Machine-learning estimates, not calculations

Crystal  Space group  Case  Method  Remark  Result
zinc-blende ZnSe  F-43m  Ga on Se's site next to Mg on Zn's site  estimated HSE06  shallow levels aren't counted  (+/0) charge transition level below the CBM 1.79 eV
monoclinic ZrO2  P21/c  Be on Zr's site next to interstitial Cu  estimated HSE06  shallow levels aren't counted  (-/3-) charge transition level above the VBM 5.07 eV
3C-CSi  -  Ta diffusing interstitially, q = +2  ML-r²SCAN  -  migration barrier 1.87 eV
diamond-cubic Ge  -  diffusion of the Sb_Ge-V_Ge complex, q = +1  ML-predicted r²SCAN  -  migration barrier 0.99 eV
α-CaF2  -  nearest-neighbor Al_Ca–O_i pair  surrogate HSE06  shallow levels aren't counted  (0/-) charge transition level above the VBM 4.16 eV
wurtzite GaN  No. 186  nearest-neighbor H_i–O_i pair  ML-predicted HSE06  -  E_bind (neutral defects, > 0 is attractive) 1.61 eV
bixbyite In2O3  -  nearest-neighbor Ag_In–C_In pair  estimated HSE06  -  E_bind (Ag_In^0 + C_In^+ → (Ag_In-C_In)^+, > 0 is attractive) 1.1 eV
h-BN  -  nearest-neighbor C_B–Ga_B pair  ML-predicted HSE06  -  E_bind (C_B^0 + Ga_B^2- → (C_B-Ga_B)^2-, > 0 is attractive) 0.44 eV
garnet Al5O12Y3  -  C diffusing interstitially, q = +4  estimated r²SCAN  -  migration barrier 1.48 eV
corundum Al2O3  -  Cu diffusing interstitially, q = 0  ML-r²SCAN  -  migration barrier 1.44 eV
wurtzite AlN  No. 186  nearest-neighbor O_N–P_N pair  ML-predicted HSE06  shallow levels aren't counted  (2+/+) charge transition level above the VBM 0.47 eV
CdTe  F-43m  C migration by the vacancy mechanism, zinc-blende, on Te's site, paired with a vacancy of Te, charge +2  estimated HSE06  -  migration barrier 1.41 eV
zinc-blende GeSi  -  substitutional vanadium impurity at the Ge site paired with a Ge self-interstitial, atomically ordered alloy  ML-HSE06  shallow levels aren't counted  (3+/+) charge transition level below the CBM 1.06 eV
zinc-blende AlAs  -  nearest-neighbor V_As–Cl_i pair  ML-predicted HSE06  shallow levels aren't counted  (2+/0) charge transition level above the VBM 0.88 eV
α-quartz GeO2  P3121  Ge on O's site next to Ta on Ge's site  surrogate HSE06  shallow levels aren't counted  (4+/3+) charge transition level above the VBM 0.51 eV
HfO2  Pca21  W on Hf's site next to interstitial Cu  surrogate HSE06  shallow levels aren't counted  (3-/4-) charge transition level below the CBM 0.69 eV
β-N4Si3  -  nearest-neighbor Ta_Si–Zr_Si pair  ML-HSE06  -  E_bind (Fermi level at the conduction band minimum, > 0 is attractive) -0.21 eV
rock-salt CTi  -  diffusion of the Nb_C-V_C complex  surrogate r²SCAN  -  migration barrier 5.22 eV
diamond cubic Si  -  nearest-neighbor Na_i–Na_i pair  estimated HSE06  -  E_bind (neutral defects, > 0 is attractive) -0.03 eV
2H-MoS2  P63/mmc  Mo on S's site next to Ti on Mo's site  ML-predicted HSE06  shallow levels aren't counted  (+/0) charge transition level above the VBM 0.02 eV
wurtzite OZn  -  diffusion of the Sr_Zn-V_Zn complex, q = -2  ML-estimated r²SCAN  -  migration barrier 1.42 eV
rhombohedral perovskite AlLaO3  -  nearest-neighbor N_O–W_La pair  ML-HSE06  shallow levels aren't counted  (2-/3-) charge transition level above the VBM 5.19 eV
C  Fd-3m  P on C's site next to interstitial Be  ML-estimated HSE06  -  E_bind (Fermi level in the middle of the gap, > 0 is attractive) -0.63 eV
MgO  Fm-3m  Y on Mg's site next to Y on Mg's site  ML-predicted HSE06  -  E_bind (Y_Mg^0 + Y_Mg^+ → (Y_Mg-Y_Mg)^+, > 0 is attractive) 0.21 eV
rutile O2Ti  -  nearest-neighbor La_Ti–Nb_Ti pair  estimated HSE06  shallow levels aren't counted  (2+/+) charge transition level above the VBM 0.35 eV
zinc-blende TeZn  -  diffusion of the C_Te-V_Te complex, q = +2  surrogate r²SCAN  -  migration barrier 1.71 eV
zinc-blende GaP  -  Br diffusing interstitially, q = +1  ML-HSE06  -  migration barrier 1.28 eV
beta-Ga2O3  -  nearest-neighbor Cl_O–La_Ga pair  ML-estimated HSE06  -  E_bind (Cl_O^+ + La_Ga^0 → (Cl_O-La_Ga)^+, > 0 is attractive) 0 eV
A-La2O3  -  nearest-neighbor Ga_La–Mn_i pair  ML-HSE06  shallow levels aren't counted  (-/2-) charge transition level below the CBM 0.87 eV
2H-S2W  -  nearest-neighbor B_W–H_i pair  ML-predicted HSE06  -  E_bind (Fermi level in the middle of the gap, > 0 is attractive) 2.15 eV
cubic Sc2O3  Ia-3  Hf on Sc's site next to Zr on Sc's site  ML-predicted HSE06  -  E_bind (Hf_Sc^0 + Zr_Sc^- → (Hf_Sc-Zr_Sc)^-, > 0 is attractive) 0.41 eV
cuprite (Cu2O)  -  nearest-neighbor Mg_Cu–S_O pair  ML-HSE06  shallow levels aren't counted  (0/-) charge transition level below the CBM 0.23 eV